Estimates for ideal, clean interfaces

{"formula": "NiAl(110) on a MgWO4(−111) substrate", "xc": "ML-predicted r2SCAN+rVV10", "remark": "this method failed a lab check: a work of adhesion's change between two substrates", "reversible work per unit area to separate the interface into two free surfaces [J/m^2]": 0.93}
{"formula": "TiB(210) [Pnma]/TaS2(0001) [P6_3/mmc]", "xc": "ML-predicted r2SCAN+rVV10", "work per unit area to separate the interface into two free surfaces [J/m^2]": 1.91}
{"formula": "Au(111) on a Sr-terminated SrZrO3(101) substrate", "xc": "ML-predicted r2SCAN+rVV10", "remark": "this method failed a lab check: a work of adhesion's change between two substrates", "reversible work per unit area to separate the interface into two free surfaces [J/m^2]": 0.85}
{"formula": "Fe4N(110) [Pm-3m]/Li(110) [Im-3m]", "xc": "ML-predicted r2SCAN+rVV10", "work per unit area to separate the interface into two free surfaces [J/m^2]": 2.04}
{"formula": "Ir2Si(001) [Pnma]/DyH2(111) [Fm-3m]", "xc": "ML-predicted r2SCAN+rVV10", "work per unit area to separate the interface into two free surfaces [J/m^2]": 3.06}
{"formula": "CoSn2(110) [I4/mcm]/Nb5N6(0001) [P6_3/mcm]", "xc": "ML-predicted r2SCAN+rVV10", "work per unit area to separate the interface into two free surfaces [J/m^2]": 2.64}
{"formula": "Pt(100) [Fm-3m]/SrN6(001) [Fddd]", "xc": "ML-predicted r2SCAN+rVV10", "remark": "this method failed a lab check: work of separation", "work per unit area to separate the interface into two free surfaces [J/m^2]": 0.95}
{"formula": "NdZn(111) [Pm-3m]/PtIn2(111) [Fm-3m]", "xc": "ML-predicted r2SCAN+rVV10", "work per unit area to separate the interface into two free surfaces [J/m^2]": 2.27}